Estimates for ideal, clean interfaces

compound  method  remark  work of separation [J/m²]
orthorhombic Ir<sub>2</sub>Si (001)/tetragonal TiAl (110) interface  estimated r2SCAN+rVV10  -  4.5
orthorhombic HfGe<sub>2</sub> (010)/orthorhombic Ru<sub>5</sub>Si<sub>3</sub> (010) interface  estimated r2SCAN+rVV10  -  3.43
rhombohedral LaCuO<sub>3</sub> (10-14)/tetragonal Ta<sub>3</sub>B<sub>2</sub> (110) interface  estimated r2SCAN+rVV10  -  5.81
cubic VN (100)/cubic RbI (100) interface  estimated r2SCAN+rVV10  this method failed a lab check: work of separation  0.36